Please note that all values here are machine-learned estimates of the indicated method's results, not actual calculations or measurements. Some random noise has been added.

Note that the surrogate HSE06 neutral-pair binding energy (positive when the pair is more stable than its separate neutral parts) for interstitial S immediately neighbouring interstitial S in germanium is 0.9 eV.
Surrogate r2SCAN puts the best-site segregation energy (interface minus semiconductor interior) for the Fe_i defect in the interfacial region of Hf5Ge3 (Mn5Si3 type)/Si(111) (remark: an idealized interface) at -2.2 eV.
Here the neutral complex binding energy for Si2N2O containing a single H interstitial and B at an interstitial site as nearest neighbours is given by surrogate HSE06 as 3.20 eV.
Estimated work of adhesion (energy per area to part the interface into relaxed surfaces, leaving the impurity where the energy is lower) for Tl(0001) deposited over B at a coverage of 1/2 ML on ζ-Fe2N-type W2C(101) (remark: not checked against measurements) (surrogate r2SCAN): 1.09 J/m².
The relaxed work of separation (cost per unit area of detaching the film, with the impurity on the more favourable face) for Mg(0001) on B-ended ScB2(11-21) (aluminium diboride structure) with O at a coverage of 1/3 ML trapped beneath the film (remark: not checked against measurements), according to surrogate r2SCAN, is about 2.67 J/m2.
Q: What is the surrogate r2SCAN+rVV10 relaxed work of separation for a film of Rh(111) on YF3(010) (β-YF3 structure) with 12.7 Mn atoms per square nanometre at the interface (remark: this method failed a lab check: a work of adhesion's change between two substrates)? A: 0.9 J/m².
The surrogate r2SCAN result for the bulk-to-interface transfer energy (dopant energy at the best interface site minus that in the semiconductor) of the ZrGe (FeB type)/Ge(001) heterointerface hosting a single S atom replacing Ge (remark: an idealized interface) is about -3.5 eV.
Question: For the complex formed when one Co atom in an interstitial position joins a dopant-vacancy complex of composition SeV in Ge (Fd-3m) (remark: all defects neutral), what is the interstitial-to-cluster binding energy in surrogate HSE06? Answer: 3.3 eV.
The value we adopt for the surrogate HSE06 neutral-pair binding energy of silicon with the F-on-Si substitution sitting right next to the Zr interstitial is 2.6 eV.
In this work, the association energy (energy released on pairing, with all species neutral) for a complex of the Al interstitial and the Pd-on-Ca substitution at nearest-neighbour separation in fluorite CaF2 at the surrogate HSE06 level is about 4.7 eV.
For the defect-pair binding energy of Zr at a site normally held by Ga in the first coordination shell of Si at a site normally held by O in β-Ga2O3 (remark: all defects neutral), surrogate HSE06 yields about -0.6 eV.
The surrogate HSE06 data give the pairing energy (isolated neutral defects minus neutral pair, positive if bound) for one Mn atom in an interstitial position with Sb at a site normally held by O as its nearest neighbour in CeO2 as about 1.90 eV.
The value we adopt for the surrogate r2SCAN bulk-to-interface segregation energy of Hf2Ni on Si(001) with substitutional Zn on the Si site at the interface (remark: an idealized interface) is -1.9 eV.
The surrogate HSE06 value of the pair dissociation energy (energy needed to split the neutral pair into isolated neutral defects) for a pair of adjacent defects in germanium comprising the Se-on-Ge substitution and Se on a host lattice site is 1.9 eV.
With surrogate HSE06, the pair binding strength (energy by which the neutral pair lies below its separate neutral constituents) for an extra Ag atom between lattice sites adjacent to the Au_i defect in silicon is 1.1 eV.
The surrogate HSE06 data give the binding energy (separated minus paired, all defects neutral) for substitutional Sb on the Se site in the first coordination shell of a single Al atom replacing W in monolayer WSe2 as about 1.0 eV.
Here the segregation energy (energy change on moving the dopant from inside the semiconductor to its most stable interface site) for C occupying one Si site in the interfacial region of Li/SiGe(110) (remark: an idealized interface) is given by surrogate r2SCAN as -0.6 eV.
For the Cu(001)/TiO2-ended BaTiO3(001) (cubic perovskite structure) stack with H at an areal density of 5.0 nm^-2 between the layers (remark: this method failed a lab check: a work of adhesion's change between two substrates), we find the surrogate r2SCAN+rVV10 relaxed separation work (lower of the values for leaving the impurity on the film or on the substrate) to be about 1.0 J/m2.
